Output of a DFT surrogate:

Formula, Symmetry, System, Method, Remark, Result
Ag2HgGeSe2S2, C2, (100) surface, ML-r²SCAN+rVV10, -, ionization potential (IP) 5.29 eV
BaS(100) covered by Mo(110), -, -, ML-r²SCAN+rVV10 with HSE06 band edges, this method failed a lab check, n-type Schottky barrier height 0.15 eV
trigonal CaGaSi₂, "P3̄m1, no. 164", -, ML-r2SCAN meta-GGA, -, modulus of rigidity 39.4 GPa
NiTe₂/WSSe monolayer (Se side down) junction, -, -, ML-r²SCAN+rVV10, -, unrelaxed work of adhesion 0.30 J m⁻²
PtPb4 on AlGaAs2(001), -, -, ML-r²SCAN with HSE06 band edges, this method failed a lab check, n-type Schottky barrier height 1.10 eV
monoclinic MoRu₅, "Cm, no. 8", (111) surface plane, ML-r2SCAN meta-GGA, -, surface formation energy 2.99 J m⁻²
film of Nb₃Au(100) on 1T'-MoTe₂(001), -, -, ML-r²SCAN+rVV10, this method failed a lab check, interface separation energy 1.73 J m⁻²
Al(110)/WSSe monolayer (Se side down) junction, -, -, ML-r²SCAN+rVV10, -, unrelaxed work of adhesion 0.48 J m⁻²
orthorhombic KNb₃O₈ (potassium triniobate), "Ibam, no. 72", potassium antisite on the niobium site (KNb), ML-r²SCAN with HSE06 band edges, further charges may be stable, trap level E_t − E_v (+/0) 1.33 eV
"a-Si-Y-O-N (cation ratio Si:Y = 86:14, N/(N+O) = 0.64)", -, -, ML-r2SCAN meta-GGA, a learned potential made the glass, static relative permittivity 9.1
tetragonal Sr₃In₂Fe₄Pd₂Pt, "I4/mmm, no. 139", (107) surface plane, ML-r2SCAN meta-GGA, -, WF 3.30 eV
Ti9C2Al4, P-3c1, (11-23) surface, ML-DFT (PBEsol), -, WF 4.01 eV
YZnSbO, P1, -, ML-HSEsol, without LO-TO splitting, maximum zone-center phonon frequency (no LO-TO splitting) 498 cm-1
"TlBiS₂(0001)/Si(100) heterojunction, coincidence cell 3", -, -, ML-r²SCAN+rVV10 with HSE06 band edges, -, valence-band offset (TlBiS₂ minus Si) 0.07 eV
K0.5Ag0.5NbO3/K0.5Na0.5SbO3 on YLuO3(001), -, -, an ML model of a dielectric-dependent hybrid + spin-orbit coupling, this method failed a lab check, valence-band offset (K₀.₅Ag₀.₅NbO₃ minus K₀.₅Na₀.₅SbO₃) 0.71 eV
tetragonal ordered RbIn₀.₅Al₀.₅Se₂, "I4̄2m, no. 121", -, ML-r2SCAN meta-GGA, -, ion-clamped dielectric constant (r²SCAN) 4.68